Machine-learning estimates, not calculations

SrAgP(10-10) [P6_3/mmc] covered by cadmium selenide (100) [F-43m]; estimated r2SCAN+rVV10; work of separation per unit area: 1.38 J/m2
CaGa4O7(100) [C2/c] covered by tantalum borate (110) [I4_1/amd]; estimated r2SCAN+rVV10; work of separation per unit area: 1.78 J/m2
Cu2ZnSiTe4(110) [I-42m] covered by gold(110) [Fm-3m]; estimated r2SCAN+rVV10 (remark: this method failed a lab check: work of separation); work of separation per unit area: 1.1 J/m2
bismuth phosphate (0001) [P3_121] covered by Nb4O5(201) [P4_2/nmc]; estimated r2SCAN+rVV10 (remark: this method failed a lab check: work of separation); work of separation per unit area: 1.75 J/m2
gold(111) [Fm-3m] covered by titanium monosilicide (110) [Pnma]; estimated r2SCAN+rVV10; work of separation per unit area: 2.57 J/m2
Pm-3m TaIr3(110) on Pm-3m MgAu(110); estimated r2SCAN+rVV10; work of separation per unit area: 3.53 J/m2
Cc Cu2SiSe3(010) on F-43m CdTe(100); estimated r2SCAN+rVV10; work of separation per unit area: 0.27 J/m2
P6/mmm MgB2(10-11) on Fd-3m Pd13Te3(111); estimated r2SCAN+rVV10; work of separation per unit area: 3.1 J/m2
ytterbium(110) [Fm-3m] covered by titanium monosilicide (001) [Pnma]; estimated r2SCAN+rVV10; work of separation per unit area: 1.9 J/m2
palladium monogermanide (011) [Pnma] covered by Hf2Te(001) [C2/m]; estimated r2SCAN+rVV10; work of separation per unit area: 1.44 J/m2
samarium oxysulfide (0001) [P-3m1] covered by SrCaGe(100) [Pnma]; estimated r2SCAN+rVV10; work of separation per unit area: 0.71 J/m2
selenium dioxide (100) [P4_2/mbc] covered by ruthenium diphosphide (010) [Pnnm]; estimated r2SCAN+rVV10; work of separation per unit area: 0.63 J/m2
Fm-3m Pt(111) on P63/mmc SrCuAs(11-20); estimated r2SCAN+rVV10 (remark: this method failed a lab check: work of separation); work of separation per unit area: 2.66 J/m2
nickel monoboride (111) [Cmcm] covered by Ti3InN(110) [Pm-3m]; estimated r2SCAN+rVV10; work of separation per unit area: 4.43 J/m2
P-4m2 InGaAs2(001) [zincblende (100)] on P4/nmm AgLaOS(102); estimated r2SCAN+rVV10; work of separation per unit area: 0.92 J/m2
Pnma Ru2Si(100) on Im-3m Nb(110); estimated r2SCAN+rVV10; work of separation per unit area: 5.52 J/m2
indium oxyfluoride (100) [Fddd] covered by carbon(0001) [P6_3/mmc]; estimated r2SCAN+rVV10 (remark: this method failed a lab check: work of separation); work of separation per unit area: 0.28 J/m2
P6/mmm VB2(10-12) on Fm-3m Al(111); estimated r2SCAN+rVV10; work of separation per unit area: 3.15 J/m2
HoHg(100) [Pm-3m] covered by chromium(100) [Im-3m]; estimated r2SCAN+rVV10; work of separation per unit area: 2.59 J/m2
P63/mmc Pm(0001) on F-43m InSb(111)A; estimated r2SCAN+rVV10 (remark: this method failed a lab check: work of separation); work of separation per unit area: 2.2 J/m2
Fe3Al2Si4(001) [Cmcm] covered by dysprosium dihydride (111) [Fm-3m]; estimated r2SCAN+rVV10; work of separation per unit area: 2.45 J/m2
lithium sulfide (110) [Fm-3m] covered by zirconium tritelluride (001) [P2_1/m]; estimated r2SCAN+rVV10 (remark: this method failed a lab check: work of separation); work of separation per unit area: 0.35 J/m2
molybdenum mononitride (10-11) [P6_3mc] covered by Pt3Si(10-1) [C2/m]; estimated r2SCAN+rVV10; work of separation per unit area: 3.37 J/m2
Ge4As2Te7(0001) [R-3m] covered by ThNi2(0001) [P6/mmm]; estimated r2SCAN+rVV10 (remark: this method failed a lab check: work of separation); work of separation per unit area: 2.08 J/m2